# Estimates from a network trained on simulations for known or invented materials

Calculations on CaAs2Se4 [P41212] with ML-r²SCAN yield a ΔEf of -0.70 eV atom⁻¹.
With ML-HSE06 + spin-orbit coupling, we obtain for the interface of In0.125Al0.6875Ga0.1875N with GaN, (0001) orientation, at the in-plane lattice constant of AlN (remark: this method failed a lab check) a valence band lineup (In0.125Al0.6875Ga0.1875N measured from GaN) of -0.36 eV.
Calculations on P2Te3 in bilayer form with ML-r²SCAN+rVV10 (remark: this method failed a lab check) yield a work of separation W_sep of 0.329 J m-2.
With ML-r²SCAN, we obtain for amorphous Ge24Te28Se48 (at.%) (remark: a learned potential made the glass) a static k value of 12.2.
Calculations on v_Sb in calcium tantalum iridium antimonide CaTa2Ir3Sb3 [Cc] with ML-r²SCAN with HSE06 band edges (remark: further charges may be stable) yield an acceptor ionization energy (−1/0) of 0.58 eV.
With ML-r²SCAN+rVV10, we obtain for Sn7As7Pd5Au14 [R3m] a ΔEf of -0.13 eV atom⁻¹.
Calculations on Al0.9375Ga0.0625As0.8125P0.1875/Al0.5Ga0.5As0.875P0.125 on GaAs(001) with ML-HSE06 + spin-orbit coupling (remark: this method failed a lab check) yield a valence band lineup (Al0.9375Ga0.0625As0.8125P0.1875 measured from Al0.5Ga0.5As0.875P0.125) of -0.28 eV.
With ML-RPBE, we obtain for the (101) surface of Pd4Se [P-421c] a DFT-RPBE adsorption energy E_ads of C of 2.00 eV.